Formula & Theory & Remark & Static k value \\
\hline
a-Si–La–P–O (21.7 at.% Si, 6 at.% La, 5.7 at.% P and 66.6 at.% O) & ML-DFT-r2SCAN & a learned potential made the glass & 6.6 \\
a-B–Lu–Al–Ta–O (27.1 at.% B, 5 at.% Lu, 3.5 at.% Al, 3.1 at.% Ta and 61.2 at.% O) & ML-DFT-r2SCAN & a learned potential made the glass & 6.2 \\
amorphous As35Al35Hf22Sn8 oxide & ML-DFT-r2SCAN & a learned potential made the glass & 11 \\
a-Zr–La–O (21.7 at.% Zr, 13.9 at.% La and 64.3 at.% O) & ML-DFT-r2SCAN & a learned potential made the glass & 25 \\
a-InGeSbSe (atomic ratio In:Ge:Sb:Se = 6:12:33:49) & ML-DFT-r2SCAN & a learned potential made the glass & 27 \\
amorphous Zr77Cr23 oxide & ML-DFT-r2SCAN & a learned potential made the glass & 21 \\
amorphous Ti45Zr35Al20 oxide & ML-DFT-r2SCAN & a learned potential made the glass & 22 \\
amorphous B74Ca26 oxide & ML-DFT-r2SCAN & a learned potential made the glass & 6.6 \\